Output of a DFT surrogate for known or invented materials

When monolayer MoSe2 on Pt(100) is calculated with ML-r2SCAN+rVV10 with HSE06 band edges (remark: this method failed a lab check), the ΦBn is 1.0 eV. We ran an ML model of the bands' velocities (r2SCAN, with PBEsol's spin-orbit correction) on Ca4BiAsN in I4mm and found that its r2SCAN plasma frequency is 2.5 eV.